crystal & symmetry & case & theory & result \\
\hline
LiCeP$_4$O$_{12}$ & C2/c & temp. 300 K & ML-r2SCAN+U & isotopically pure lattice thermal conductivity 2.38 W/(m K) \\
BePS$_2$O & R-3m & - & ML-r²SCAN & mean lattice thermal conductivity with one isotope of each element at 300 K by the Boltzmann equation in r2SCAN 17.6 W/(m K) \\
CsCu(SO$_4$)$_2$ & I-4 & temperature: 300 & ML-r²SCAN & mean lattice thermal conductivity with one isotope of each element at 300 K by the Boltzmann equation in r2SCAN 1.07 W/(m K) \\
BiO$_2$ & P-1 & temp. 300 K & ML-r²SCAN & isotopically pure lattice thermal conductivity 3.15 W/(m K) \\
Y$_6$Ga$_4$Se$_9$S$_6$ & C2/m & temperature: 300 & ML-r²SCAN & mean lattice thermal conductivity with one isotope of each element at 300 K by the Boltzmann equation in r2SCAN 2.05 W/(m K) \\
LaOF & R-3m & temp. 300 K & ML-r²SCAN & isotopically pure lattice thermal conductivity 6.9 W/(m K) \\
BaAlGe$_5$O$_2$N$_7$ & P1 & temp. 300 K & ML-r²SCAN & isotopically pure lattice thermal conductivity 4.8 W/(m K) \\
RbMn$_4$(PO$_4$)$_3$ & P2 & temp. 300 K & ML-r²SCAN & isotopically pure lattice thermal conductivity 1.39 W/(m K) \\
Eu$_3$SnB$_3$SeO$_{13}$ & Pnma & temp. 300 K & ML-r²SCAN & isotopically pure lattice thermal conductivity 2.33 W/(m K) \\
LuAlO3 & R-3c & at 300 K & ML-r²SCAN & isotopically pure lattice thermal conductivity 5.5 W/(m K) \\
LiCu$_3$Zr$_2$O$_6$ & P-1 & temperature: 300 & ML-r²SCAN & mean lattice thermal conductivity with one isotope of each element at 300 K by the Boltzmann equation in r2SCAN 3.4 W/(m K) \\
CaSmAlSiO6 & R3 & at 300 K & ML-r²SCAN & isotopically pure lattice thermal conductivity 6.4 W/(m K) \\
ScMoN$_3$ & Pmc2$_1$ & temp. 300 K & ML-r²SCAN & isotopically pure lattice thermal conductivity 9.0 W/(m K) \\
Ca2Si3PbCl12F6 & Cm & at 300 K & ML-r²SCAN & isotopically pure lattice thermal conductivity 0.40 W/(m K) \\
Ga$_2$Sn$_2$O$_5$ & P2$_1$ & temperature: 300 & ML-r2SCAN+rVV10 & mean lattice thermal conductivity with one isotope of each element at 300 K by the Boltzmann equation in r2SCAN 2.90 W/(m K) \\
K14Hf9ZnO26 & Pnma & at 300 K & ML-r²SCAN & isotopically pure lattice thermal conductivity 1.79 W/(m K) \\
La2SiO4(CN2) & P21/c & at 300 K & ML-r²SCAN & isotopically pure lattice thermal conductivity 1.75 W/(m K) \\
NaGaF$_4$ & Pbcn & temp. 300 K & ML-r2SCAN+rVV10 & isotopically pure lattice thermal conductivity 2.28 W/(m K) \\
PtSn3Se8 & R-3m & at 300 K & ML-r2SCAN+rVV10 & isotopically pure lattice thermal conductivity 9.6 W/(m K) \\
SrB2Se4 & P21/c & at 300 K & ML-r²SCAN & isotopically pure lattice thermal conductivity 1.29 W/(m K) \\
Cd$_3$SeS$_2$ & Fdd2 & - & ML-r2SCAN+rVV10 & mean lattice thermal conductivity with one isotope of each element at 300 K by the Boltzmann equation in r2SCAN 4.4 W/(m K) \\
InBS$_3$ & P-1 & temp. 300 K & ML-r2SCAN+rVV10 & isotopically pure lattice thermal conductivity 1.62 W/(m K) \\
Na$_3$Bi$_3$Se$_4$S$_2$ & R-3m & temp. 300 K & ML-r2SCAN+rVV10 & isotopically pure lattice thermal conductivity 1.35 W/(m K) \\
Ba$_3$BN$_3$ & P4/mmm & temperature: 300 & ML-r2SCAN+rVV10 & mean lattice thermal conductivity with one isotope of each element at 300 K by the Boltzmann equation in r2SCAN 2.33 W/(m K) \\